Predictions of a model fitted to DFT for materials that may not exist

## Ca₂NAt [No. 166]
ML-r2SCAN+rVV10 results
V/N: 23.2 A^3/atom

## iridium tin oxide IrSnO₅ [No. 51]
ML-r2SCAN+rVV10 results
V/N: 12.3 A^3/atom

## Hf10Sc5Ti5C12N8 [R-3m]
ML-r2SCAN results
V/N: 11.7 A^3/atom

## SrScBi4Ir18 [R3]
ML-r2SCAN results
V/N: 17.6 A^3/atom